Estimated by a model fitted to DFT

We ran surrogate HSE06 on C on N's site next to interstitial O in wurtzite GaN and found that its binding energy when E_F lies at the conduction band's bottom is -0.65 eV. When Fe on the Al site next to an extra, interstitial K atom in α-Al2O3 is calculated with ML-predicted HSE06, the binding energy of the pair in charge state 0 is 0.85 eV. We ran ML-HSE06 on the Ti_Hf-W_Hf complex in polar orthorhombic HfO2 and found that its energy released by the reaction Ti_Hf(-1) + W_Hf(-1) → Ti_Hf–W_Hf(-2) is 0.02 eV. When O at an interstitial site paired with Fe at an interstitial site at nearest-neighbour distance in cubic diamond (C) is calculated with estimated HSE06, the E_B (neutral) is 2.31 eV. We ran ML-estimated HSE06 on a nitrogen atom occupying an oxygen lattice site adjacent to a vanadium interstitial defect in monoclinic ZrO$_2$ and found that its binding energy (positive if they attract) (N_O(-1) + vanadium_i(+2) → N_O–vanadium_i(+1)) is 0.93 eV. We ran ML-estimated HSE06 on Nb on Mo's site next to interstitial Cl in bulk 2H-MoS2 and found that its fixed-charge binding energy (q = 0) is 0.78 eV. When the Bi_C-Ni_i pair in 4H-SiC is calculated with ML-estimated HSE06, the binding energy of the complex formed via Bi_C(+2) + Ni_i(+1) → Bi_C–Ni_i(+3) is -0.27 eV. When one Sb atom in place of a host B atom next to substitutional Cl on the N site in bulk hexagonal BN is calculated with ML-predicted HSE06, the binding energy (positive if they attract) (Cl_N(+2) + Sb_B(+2) → Cl_N–Sb_B(+4)) is -2.37 eV. We ran estimated HSE06 on a vacant O site paired with an extra, interstitial Fe atom in bixbyite In2O3 and found that its binding energy with pair and constituents neutral is 0.68 eV. When a complex of substitutional Li on the Al sublattice and a P atom occupying a N site in wurtzite AlN (P63mc) is calculated with estimated HSE06, the binding energy (positive if they attract) (Li_Al(-2) + P_N(0) → Li_Al–P_N(-2)) is 0.32 eV. When the W_Ga-Y_Ga complex in β-Ga2O3 is calculated with ML-HSE06, the charge-conserving binding energy for W_Ga(+1) + Y_Ga(0) → W_Ga–Y_Ga(+1) is 0.06 eV. When the I_Te-Zr_Cd pair in zinc-blende CdTe is calculated with ML-estimated HSE06, the binding energy of the pair in charge state +1 is 0.36 eV. When the Ge-on-Ga substitution and interstitial Na side by side in zinc-blende GaAs (F-43m) is calculated with ML-HSE06, the binding energy of the +2 complex is -0.35 eV. We ran surrogate HSE06 on a nearest-neighbor pair of W substituting for Hf and Mg in place of one Zr atom in Hf0.5Zr0.5O2 in hafnia's polar orthorhombic form, with Hf and Zr in alternate (001) planes and found that its binding energy (positive if they attract) (Mg_Zr(-2) + W_Hf(-1) → Mg_Zr–W_Hf(-3)) is -0.16 eV. We ran surrogate HSE06 on a nearest-neighbor pair of Zr replacing a Zn atom and Li on the Zn site in wurtzite ZnO and found that its binding energy of the complex formed via Li_Zn(-1) + Zr_Zn(+2) → Li_Zn–Zr_Zn(+1) is 1.11 eV. We ran surrogate HSE06 on the As_Si-Li_i pair in diamond cubic Si (Fd-3m) and found that its equilibrium binding energy at mid-gap is -0.47 eV.